Estimates for ideal, clean interfaces

[surrogate r2SCAN+rVV10] Ni3Se2(11-20) deposited on AlGaAs2(001) [zincblende (100)] (remark: this method failed a lab check: work of separation): interfacial work of separation = 2.04 J/m²
[surrogate r2SCAN+rVV10] LaPd3(110) deposited on WC(10-10): interfacial work of separation = 3.39 J/m²
[surrogate r2SCAN+rVV10] Re(0001) deposited on BaCu2Se2(001) (remark: this method failed a lab check: work of separation): interfacial work of separation = 2.61 J/m²
[surrogate r2SCAN+rVV10] Ir3Ge7(100) deposited on NdSb(100): interfacial work of separation = 1.5 J/m²
[surrogate r2SCAN+rVV10] ZrTe(10-11) deposited on Mo3B2(110): interfacial work of separation = 3.33 J/m²
[surrogate r2SCAN+rVV10] Ir3Si(110) deposited on Sr3BiN(110) (remark: this method failed a lab check: work of separation): interfacial work of separation = 2.55 J/m²
[surrogate r2SCAN+rVV10] R-3m Sb(0001) on C2221 BaNb2O6(010) (remark: this method failed a lab check: work of separation): interfacial work of separation = 0.31 J/m²
[surrogate r2SCAN+rVV10] F-43m BeSe(110) on P63mc CdSe(11-20): interfacial work of separation = 0.2 J/m²
[surrogate r2SCAN+rVV10] LaCu2(0001) deposited on tetragonal ZrO2(100) (remark: this method failed a lab check: work of separation): interfacial work of separation = 1.59 J/m²
[surrogate r2SCAN+rVV10] TiPtGe(110) deposited on AlInP2(100) [zincblende (110)]: interfacial work of separation = 2.58 J/m²
[surrogate r2SCAN+rVV10] MgAl2O4(100) deposited on AlP(100): interfacial work of separation = 3.32 J/m²
[surrogate r2SCAN+rVV10] IrSi(010) deposited on Cr(111): interfacial work of separation = 3.98 J/m²